compound & symmetry & system & theory & remark & ionization potential [eV] \\
\hline
Bi$_3$ClS$_4$ & #11 & (10$\bar{1}$) face, from the bulk band edges & ML-DFT (r2SCAN) & - & 6.18 \\
Al$_4$AsSb$_3$ & #121 & (001) face, from the bulk band edges & ML-hybrid DFT (HSE06) & - & 5.48 \\
Ca6Te5Se & C2/m & (001) surface, from the bulk band edges & ML-r2SCAN+rVV10 & - & 4.78 \\
ZnAgTePdO6(011) slab & No. 2 & from the bulk band edges & ML-DFT (r2SCAN) & - & 5.95 \\
AgLiO$_4$Sr$_2$ & #123 & (113) face, from the bulk band edges & ML-DFT (r2SCAN) & - & 4.66 \\
F$_6$GeRb$_2$ & #4 & (110) face, from the bulk band edges & ML-DFT (r2SCAN) & - & 8.47 \\
As$_2$O$_7$Sr$_2$ & #62 & (101) face, from the bulk band edges & ML-hybrid DFT (HSE06) & - & 7.14 \\
BCaN$_3$Ra$_2$ & #24 & (013) face, from the bulk band edges & ML-hybrid DFT (HSE06) & - & 2.09 \\
NaPrTe$_2$ & #141 & (112) face, from the bulk band edges & ML-DFT (r2SCAN) & 4f levels left out & 4.94 \\
K$_2$P$_2$Sn & #72 & (010) face, from the bulk band edges & ML-hybrid DFT (HSE06) & - & 3.42 \\
Ag2TeO3 & P31 & (10-10) surface, from the bulk band edges & ML-hybrid DFT (HSE06) & - & 6.29 \\
O$_{14}$Sn$_8$Sr & #55 & (100) face, from the bulk band edges & ML-DFT (r2SCAN) & - & 5.28 \\